Estimates for ideal, clean interfaces

Formula; Theory; Remark; Result
Pb (111) bonded to rock salt-structured HfN (001); ML-estimated r²SCAN+rVV10; this method has passed no lab check, and failed one on pairs that react; work of interfacial separation per unit area 1.5 J/m²
film of Ir3Si4 (100) on Mg2SiO4 (101); ML-estimated r²SCAN+rVV10; this method failed a lab check: work of separation; interface separation energy 1.7 J/m²
P4/nmm CuMnAs(001) on P2/c YTaO4(001); ML-estimated r²SCAN+rVV10; this method failed a lab check: work of separation; interface separation energy 1.4 J/m²
Fm-3m PrH2(110) on R3c BiAlO3(11-20); ML-estimated r²SCAN+rVV10; this method failed a lab check: work of separation; interface separation energy 2.7 J/m²
film of Po (100) on Ni3N (0001); ML-estimated r²SCAN+rVV10; -; interface separation energy 2.2 J/m²
Mo (110) bonded to MgB-ended aluminium diboride-structured MgB2 (10−14); ML-estimated r²SCAN+rVV10; this method has passed no lab check, and failed one on pairs that react; work of interfacial separation per unit area 3.3 J/m²
I4/m Zr5Te4(100) on P63/mcm Hf5Ge3(10-10); ML-estimated r²SCAN+rVV10; -; interface separation energy 1.7 J/m²
film of AlAs (110) on Ca3GeO (121); ML-estimated r²SCAN+rVV10; -; interface separation energy 1 J/m²
film of α-W (100) on Mg2Ge (111); ML-estimated r²SCAN+rVV10; this method failed a lab check: work of separation; interface separation energy 2.5 J/m²
film of AgCl (100) on PbSe (100); ML-estimated r²SCAN+rVV10; -; interface separation energy 0.5 J/m²
film of Y5Ge3 (10-10) on Hf (0001); ML-estimated r²SCAN+rVV10; -; interface separation energy 3.1 J/m²
Cu (001) bonded to rhombohedral trifluoride-structured AlF3 (10−10); ML-estimated r²SCAN+rVV10; this method failed a lab check: a work of adhesion's change between two substrates; work of interfacial separation per unit area 0.3 J/m²